Fe4Hf3O29V10 (Cm) by ML-HSE -> electronic permittivity 5.45
Ag6Ca6PdZn2 (C2/m) by ML-r²SCAN -> plasma frequency 3.84 eV
CsZr3GaSb4 (P6/mmm) by ML-r2SCAN+rVV10 -> bulk modulus 35.2 GPa
Pd(001) on TiO2(001) (anatase structure) by ML-r2SCAN+rVV10 with HSE06 band edges -> electron barrier 0.64 eV
Al9Co12Ti4Zr2 (P-3m1) by ML-r²SCAN -> plasma frequency 2.24 eV
Ca9Zn4Ni3O16 (P1) by ML-r2SCAN+U and HSE06 -> static dielectric constant 16.1
Be6SnTe8 (P-42m) by ML-r²SCAN -> electronic permittivity by r2SCAN 8.1
Bi2Br9Cs2Rb (C2/m) by ML-r2SCAN+rVV10 -> hole mass 1.21 m_e
BO9Pr3W (P-1) by ML-r²SCAN -> static dielectric constant 16.2
Pm-3m BaSnO3(110) on I4/mcm SrS2(001), fit 2 by ML-r2SCAN+rVV10 (remark: this method failed a lab check) -> work of separation 1.59 J/m²
La3Sc8Cu2Pt3 (P4/mmm), (100) surface by ML-r²SCAN -> work function 3.10 eV
B3C5Li4 (P-6m2) by ML-r²SCAN -> formation energy -0.30 eV/atom